Q: What does ML-r2SCAN meta-GGA give for a V<sub>4</sub>TaGe<sub>4</sub>(121) slab (Pnma, no. 62)?
A: The workfunction is 4.48 eV.